Estimated by a model fitted to DFT

At the surrogate r2SCAN+rVV10 level, tetragonal HfH2(112)/cubic RhSi(100) shows a work of separation of 2.58 J/m2.
According to surrogate r2SCAN+rVV10, monoclinic CoGe(001)/monoclinic Pt6Si5(001) has a work of separation of 3.08 J/m2.
At the surrogate r2SCAN+rVV10 level, tetragonal In(110)/tetragonal CuAu(001) shows a work of separation of 2.41 J/m2.
At the surrogate r2SCAN+rVV10 level, orthorhombic NiB(010)/cubic CsHgF3(110) (remark: this method failed a lab check: work of separation) shows a work of separation of 1.06 J/m2.
At the surrogate r2SCAN+rVV10 level, the interface between Pt(111) and LiTaO3(10−10) (remark: this method failed a lab check: a work of adhesion's change between two substrates) shows a work of separation of 1.17 J/m2.
According to surrogate r2SCAN+rVV10, cubic Al(100)/hexagonal ScTe(10-10) has a work of separation of 0.57 J/m2.
According to surrogate r2SCAN+rVV10, Fm-3m Co2MnSi(111) on Cmcm KCuO2(010) (remark: this method failed a lab check: work of separation) has a work of separation of 0.64 J/m2.
According to surrogate r2SCAN+rVV10, tetragonal MnPd(110)/cubic SrS(100) (remark: this method failed a lab check: work of separation) has a work of separation of 0.86 J/m2.
According to surrogate r2SCAN+rVV10, hexagonal Co(0001)/rhombohedral Zr3O(0001) has a work of separation of 4.72 J/m2.
According to surrogate r2SCAN+rVV10, cubic SrTiO3(110)/rhombohedral AgScO2(0001) has a work of separation of 0.97 J/m2.
According to surrogate r2SCAN+rVV10, orthorhombic CdP2(100)/orthorhombic GdGaO3(100) has a work of separation of 0.93 J/m2.
According to surrogate r2SCAN+rVV10, Pm-3m FeRh(100) on R-3m SmSI(0001) (remark: this method failed a lab check: work of separation) has a work of separation of 0.69 J/m2.